Among its properties, Co2.65MnSi0.35 has an ML-estimated Young's modulus of 210 GPa.